At the ML-r²SCAN level, NpMn3SnClO10 (space group P2/m, #10) (remark: without LO-TO splitting) shows a maximum zone-center phonon frequency (no LO-TO splitting) of 746 cm^-1.

According to ML-r²SCAN, Mg3Cu2Si3O12 (space group P2, #3) (remark: without LO-TO splitting) has a maximum zone-center phonon frequency (no LO-TO splitting) of 1002 cm^-1.

According to ML-r2SCAN+U, MnV6RhO12 (space group P4/mmm, #123) (remark: without LO-TO splitting) has a maximum zone-center phonon frequency (no LO-TO splitting) of 677 cm^-1.

At the ML-r²SCAN level, Nb3Bi2Te5 (space group I-43m) (remark: without LO-TO splitting) shows a maximum zone-center phonon frequency (no LO-TO splitting) of 231 cm^-1.

At the ML-r²SCAN level, KNi2As2 (space group Fm-3m) (remark: without LO-TO splitting) shows a maximum zone-center phonon frequency (no LO-TO splitting) of 278 cm^-1.

At the ML-r²SCAN level, ZnGa2Se3S (space group P1, #1) (remark: without LO-TO splitting) shows a maximum zone-center phonon frequency (no LO-TO splitting) of 327 cm^-1.

According to ML-r²SCAN, AgSi3As2 (space group P1, #1) (remark: without LO-TO splitting) has a maximum zone-center phonon frequency (no LO-TO splitting) of 465 cm^-1.

At the ML-r2SCANh level, Fe6Ge18Te3N20O24 (space group P-1, #2) (remark: without LO-TO splitting) shows a maximum zone-center phonon frequency (no LO-TO splitting) of 1103 cm^-1.

According to ML-r2SCAN+rVV10, BiAlCl6 (space group P21/c) (remark: without LO-TO splitting) has a maximum zone-center phonon frequency (no LO-TO splitting) of 520 cm^-1.

At the ML-r2SCAN+U level, Ca2Ni(BO3)2 (space group C2/m, #12) (remark: without LO-TO splitting) shows a maximum zone-center phonon frequency (no LO-TO splitting) of 1306 cm^-1.

At the ML-r2SCAN+rVV10 level, SrAgSCl (space group R-3m, #166) (remark: without LO-TO splitting) shows a maximum zone-center phonon frequency (no LO-TO splitting) of 254 cm^-1.

At the ML-PBE0 level, ordered Ta0.25Nb0.75Tl3O4 (space group P1, #1) (remark: without LO-TO splitting) shows a maximum zone-center phonon frequency (no LO-TO splitting) of 898 cm^-1.

At the ML-r2SCANh level, BaHf2PH7C3O10 (space group P21/c) (remark: without LO-TO splitting) shows a maximum zone-center phonon frequency (no LO-TO splitting) of 3442 cm^-1.

According to ML-r²SCAN, Cr3GaN2 (space group P63/mmc) (remark: without LO-TO splitting) has a maximum zone-center phonon frequency (no LO-TO splitting) of 612 cm^-1.

At the ML-r2SCAN+U level, TlVF4 (space group C2/c) (remark: without LO-TO splitting) shows a maximum zone-center phonon frequency (no LO-TO splitting) of 585 cm^-1.

According to ML-r2SCAN+U, AgSc(SeO4)2 (space group C2/m, #12) (remark: without LO-TO splitting) has a maximum zone-center phonon frequency (no LO-TO splitting) of 955 cm^-1.

At the ML-r²SCAN level, BiGa2SbO8 (space group Cmmm, #65) (remark: without LO-TO splitting) shows a maximum zone-center phonon frequency (no LO-TO splitting) of 764 cm^-1.

According to ML-r²SCAN, Nb3SiGe3PO16 (space group C222, #21) (remark: without LO-TO splitting) has a maximum zone-center phonon frequency (no LO-TO splitting) of 1045 cm^-1.

At the ML-r2SCAN+U level, Cu3Be2O5 (space group P42/mmc, #131) (remark: without LO-TO splitting) shows a maximum zone-center phonon frequency (no LO-TO splitting) of 873 cm^-1.

At the ML-r2SCAN+rVV10 level, Al2AsSe4 (space group P4/nnc, #126) (remark: without LO-TO splitting) shows a maximum zone-center phonon frequency (no LO-TO splitting) of 439 cm^-1.

At the ML-r2SCAN+rVV10 level, BaSrZnS3 (space group Pnma, #62) (remark: without LO-TO splitting) shows a maximum zone-center phonon frequency (no LO-TO splitting) of 326 cm^-1.

At the ML-r2SCAN+U+rVV10 level, Cs2KFeCl6 (space group Fm-3m, #225) (remark: without LO-TO splitting) shows a maximum zone-center phonon frequency (no LO-TO splitting) of 308 cm^-1.

At the ML-r²SCAN level, La6CrSn2S14 (space group P1, #1) (remark: without LO-TO splitting) shows a maximum zone-center phonon frequency (no LO-TO splitting) of 382 cm^-1.

According to ML-r²SCAN, TbB3O6 (space group Pbcn) (remark: without LO-TO splitting) has a maximum zone-center phonon frequency (no LO-TO splitting) of 1534 cm^-1.